CoNi2InC in P4/mmm was studied in ML-DFT (r2SCAN), where its plasmonic quality −ε1/ε2 at 633 nm equals 0.03.
Within ML-DFT (r2SCAN), strontium rhodium iridium germanide (Sr$_2$Rh$_3$IrGe$_4$) in P$\bar{4}$m2 is found to have a width of hyperbolic range of 0.000 eV.